# Output of a DFT surrogate for possibly hypothetical materials (not simulated directly)

crystal & symmetry & theory & R at λ = 650 nm [%] \\
\hline
Pb$_{4}$IrCu$_{3}$ & P4/mmm, tetragonal & ML-DFT-r2SCAN & 63.9 \\